| Compound | Space group | Case | Theory | Remark | Result |
|---|---|---|---|---|---|
| V<sub>10</sub>Zn<sub>3</sub>AgSn<sub>10</sub> | Cm, monoclinic | - | ML-r²SCAN | - | Drude plasma energy ħΩ_p 1.5 eV |
| Sr<sub>9</sub>Y<sub>3</sub>Si<sub>4</sub>Pd<sub>12</sub> | R-3m, rhombohedral | Sr and Pd on each other's sites, charge: 0 | ML-r²SCAN | - | site-exchange energy for two neighboring atoms 2.1 eV |
| 1L-α-In<sub>2</sub>Se<sub>3</sub> (octahedral In down) contacted by Cu(110) | - | - | ML-r2SCAN+rVV10 | - | unrelaxed work of adhesion 1.4 J/m2 |
| TaTi24Be3Al2B49 | Amm2 | (115) surface | ML-r²SCAN | - | electron work function 4.4 eV |
| CuZn(SeO<sub>4</sub>)<sub>2</sub> | P2<sub>1</sub>/c, monoclinic | at 300 K | ML-r²SCAN | - | monoisotopic lattice thermal conductivity 2.7 W/(m·K) |
| amorphous Ga34W26In26Ca14 oxide | - | - | ML-r2SCAN+rVV10 | a learned potential made the glass | energy of formation ΔE<sub>f</sub> -2.2 eV atom⁻¹ |
| Mg<sub>16</sub>HfAl<sub>12</sub> | R3m, rhombohedral | - | ML-r²SCAN | - | enthalpy of formation 0.0 eV atom⁻¹ |
| BaCaZnBi<sub>2</sub> | Cmc2<sub>1</sub>, orthorhombic | Ba and Ca on each other's sites, charge: 0 | ML-r2SCAN+rVV10 | - | site-exchange energy for two neighboring atoms 1.0 eV |
| HfRh | Cmcm, orthorhombic | (110) surface | ML-r²SCAN | - | surface energy per unit area 2.0 J/m2 |
| La(OH)<sub>2</sub>Cl | C2, monoclinic | - | ML-r2SCAN+U | - | enthalpy of formation -2.3 eV atom⁻¹ |
| hexagonal Zr(0001) contact to B1 LiF(100) | - | - | ML-r2SCAN+rVV10 with HSE06 band edges | this method failed a lab check | electron Schottky barrier 4.5 eV |
| glassy Y<sub>0.52</sub>Si<sub>0.48</sub>O<sub>1.223</sub>N<sub>0.345</sub> | - | - | an ML model of a learned potential | - | density 4.1 g/cm^3 |